Machine-learning estimates, not calculations

estimated HSE06 hybrid DFT predicts that the complex formed by a Sn substitutional on Sc and the Cr interstitial in cubic scandium oxide has a pairing energy for (Sn(Sc)-Crᵢ)⁺ formed from Sn(Sc)⁺ + Crᵢ⁰ (positive if bound) of 0.41 eV.
ML-estimated HSE06 hybrid DFT gives Te on N's site next to interstitial H in beta-Si3N4 (space group P63/m) a pairing energy for (Te(N)-Hᵢ)²⁺ formed from Te(N)⁺ + Hᵢ⁺ (positive if bound) of -0.44 eV.
surrogate HSE06 hybrid DFT predicts that the complex formed by an Ag substitutional on Al and a Hf substitutional on Al in aluminum nitride has a pairing energy for neutral pair from neutral constituents (positive if bound) of 4.5 eV.
ML-estimated HSE06 hybrid DFT predicts that the complex formed by a Be substitutional on Hf and a Si substitutional on O in m-hafnium oxide has a pairing energy for neutral pair from neutral constituents (positive if bound) of 6.73 eV.
ML-HSE06 hybrid DFT predicts that Bi on Si's site next to Ge on Si's site in 4H-SiC (space group P63mc) has a pairing energy for (Bi(Si)-Ge(Si))⁻ formed from Bi(Si)⁻ + Ge(Si)⁰ (positive if bound) of -0.09 eV.
surrogate HSE06 hybrid DFT predicts that the complex formed by a Cd substitutional on Ga and an Y substitutional on Ga in gallium arsenide has a pairing energy for p-type limit, EF = Ev (positive if bound) of 0.07 eV.
estimated HSE06 hybrid DFT predicts that the complex formed by a Se substitutional on O and the O self-interstitial in low quartz (silica) has a pairing energy for (Se(O)-Oᵢ)²⁻ formed from Se(O)⁰ + Oᵢ²⁻ (positive if bound) of 0.88 eV.
ML-estimated HSE06 hybrid DFT predicts that Be on Zr's site next to a vacancy of O in monoclinic ZrO2 (space group P21/c) has a pairing energy for (Be(Zr)-V(O))²⁺ formed from Be(Zr)⁰ + V(O)²⁺ (positive if bound) of 1.55 eV.
surrogate HSE06 hybrid DFT predicts that the complex formed by a Ba substitutional on Al and a Ba substitutional on Al in α-alumina has a pairing energy for EF = Ev + Eg/2 (positive if bound) of 0.17 eV.
surrogate HSE06 hybrid DFT gives the complex formed by a Mo substitutional on Ga and a S substitutional on N in gallium nitride a pairing energy for (Mo(Ga)-S(N))⁺ formed from Mo(Ga)⁰ + S(N)⁺ (positive if bound) of 0.37 eV.
ML-predicted HSE06 hybrid DFT gives the complex formed by an In substitutional on Ga and a Lu substitutional on Ga in beta-gallium oxide (space group C2/m) a pairing energy for (In(Ga)-Lu(Ga))⁰ formed from In(Ga)⁰ + Lu(Ga)⁰ (positive if bound) of -0.02 eV.
estimated HSE06 hybrid DFT gives interstitial K next to interstitial O in CaF2 (space group Fm-3m) a pairing energy for (Kᵢ-Oᵢ)⁰ formed from Kᵢ⁺ + Oᵢ⁻ (positive if bound) of 0.85 eV.
ML-predicted HSE06 hybrid DFT predicts that the complex formed by an I substitutional on N and the Cr interstitial in hexagonal boron nitride has a pairing energy for (I(N)-Crᵢ)⁺ formed from I(N)⁰ + Crᵢ⁺ (positive if bound) of 1.74 eV.
surrogate HSE06 hybrid DFT predicts that the complex formed by a K substitutional on Y and a Mn substitutional on Y in bixbyite yttrium oxide has a pairing energy for (K(Y)-Mn(Y))²⁺ formed from K(Y)⁰ + Mn(Y)²⁺ (positive if bound) of 0.85 eV.
ML-HSE06 hybrid DFT gives the complex formed by substitutional Ag and substitutional Ag in silicon a pairing energy for p-type limit, EF = Ev (positive if bound) of 1.47 eV.
estimated HSE06 hybrid DFT predicts that the complex formed by an As substitutional on Ge and an As substitutional on Si in zincblende GeSi (ordered alloy structure) has a pairing energy for (As(Ge)-As(Si))⁰ formed from As(Ge)⁺ + As(Si)⁺ + 2 e⁻ (positive if bound) of 0.44 eV.
ML-HSE06 hybrid DFT gives Cu on Zn's site next to Cu on Zn's site in wurtzite ZnO (space group P63mc) a pairing energy for (Cu(Zn)-Cu(Zn))⁰ formed from Cu(Zn)⁰ + Cu(Zn)⁰ (positive if bound) of 0.19 eV.
ML-estimated HSE06 hybrid DFT predicts that Mn on Ti's site next to interstitial Mn in rutile TiO2 (space group P42/mnm) has a pairing energy for (Mn(Ti)-Mnᵢ)⁶⁺ formed from Mn(Ti)²⁺ + Mnᵢ⁴⁺ (positive if bound) of -0.22 eV.
ML-predicted HSE06 hybrid DFT predicts that the complex formed by a Fe substitutional on Be and a S substitutional on O in wurtzite beryllium oxide (space group P6₃mc) has a pairing energy for neutral pair from neutral constituents (positive if bound) of 0.65 eV.
ML-estimated HSE06 hybrid DFT predicts that the complex formed by a Hf substitutional on Ga and the F interstitial in IGZO (space group P2/m) (ordered alloy structure) has a pairing energy for n-type limit, EF = Ec (positive if bound) of 0.78 eV.
ML-HSE06 hybrid DFT predicts that a vacancy of Hf next to interstitial Fe in HfSiO4 (space group I41/amd) has a pairing energy for (V(Hf)-Feᵢ)⁴⁻ formed from V(Hf)⁴⁻ + Feᵢ⁰ (positive if bound) of 1.24 eV.
ML-estimated HSE06 hybrid DFT predicts that the complex formed by a P substitutional on O and a Ti substitutional on Sn in rutile tin dioxide (space group P4₂/mnm) has a pairing energy for (P(O)-Ti(Sn))³⁺ formed from P(O)³⁺ + Ti(Sn)⁰ (positive if bound) of 1.15 eV.
ML-estimated HSE06 hybrid DFT gives the complex formed by a Cd substitutional on Ga and the Cu interstitial in gallium phosphide a pairing energy for (Cd(Ga)-Cuᵢ)⁰ formed from Cd(Ga)⁻ + Cuᵢ⁺ (positive if bound) of 0.59 eV.
surrogate HSE06 hybrid DFT gives K on Mo's site next to P on S's site in 2H-MoS2 (space group P63/mmc) a pairing energy for (K(Mo)-P(S))²⁺ formed from K(Mo)⁺ + P(S)⁻ + 2 h⁺ (positive if bound) of 1.44 eV.
ML-HSE06 hybrid DFT predicts that B on Zr's site next to Ta on Hf's site in HfZrO4 (space group Pc) (an ordered alloy) has a pairing energy for neutral pair from neutral constituents (positive if bound) of 4.02 eV.
ML-predicted HSE06 hybrid DFT predicts that the complex formed by a Ga substitutional on W and a Ta substitutional on W in 2H-tungsten diselenide has a pairing energy for neutral pair from neutral constituents (positive if bound) of 0.56 eV.
ML-estimated HSE06 hybrid DFT gives Re on In's site next to interstitial Li in bixbyite In2O3 (space group Ia-3) a pairing energy for neutral pair from neutral constituents (positive if bound) of -0.17 eV.
ML-predicted HSE06 hybrid DFT predicts that the complex formed by substitutional S and substitutional Se in germanium has a pairing energy for p-type limit, EF = Ev (positive if bound) of 0.95 eV.